Estimates, from a fitted model

Each compound, then its ML-estimated band gap energy [eV]
Tl4Er3Eu3As5S17, 1.74
Ba2Sb0.7As1.3S5, 1.90
As2Pd3S8, 1.85
Te2Bi0.1Sb0.9Se2I3, 1.19
FeAs4AgO12, 2.37
Na0.95Rb0.05SbSe2, 1.39
K2Zn0.9Ba0.1Se2, 3.21
Hg3Ag2S4, 1.78
Sr2MgN2 [I4/mmm], 1.65
Zn0.6Ni0.4F2, 6.68
Eu2BrF3, 3.49
BiNaRb2Br6, 2.52
Cl2.94I0.06P, 4.49
Na2Ca2SbP, 1.47
Ga2MoCu6O12, 2.06
PO2, 6.58